Task: estimate the ML-r²SCAN result for the (10-13) surface of LaFeHf [P63/mmc].
Answer: work function 2.91 eV

Q: What does ML-r²SCAN give for Y$_2$InO$_2$ [I4/mmm] (remark: without LO-TO splitting)?
A: The top optical phonon is 515 cm-1.

Q: What does ML-r2SCAN+U give for the (02-3) surface of CaV3Fe2P2O15 [P-1] (from the bulk band edges)?
A: The ionization energy is 5.82 eV.

Q: What does ML-r²SCAN give for NaAcN$_2$H$_2$ [C2/m]?
A: The estimated band gap is 2.14 eV.

Q: What does ML-r²SCAN give for Rh$_8$In$_2$Ga [P-4]?
A: The shear modulus is 75 GPa.

Q: What does ML-r2SCAN+rVV10 with HSE06 band edges give for NiAl(110)/WO$_3$(010)?
A: The electron barrier is -0.10 eV.

Q: What does ML-r2SCAN+rVV10 give for K$_3$Ga$_3$As$_4$ [Pnna] (temperature: 300)?
A: The mean lattice thermal conductivity with one isotope of each element at 300 K by the Boltzmann equation in r2SCAN is 1.52 W/(m K).

Task: estimate the ML-r²SCAN result for a neutral Nd vacancy in NdTi3 [Pm-3m] (Nd-rich).
Answer: defect formation energy 1.54 eV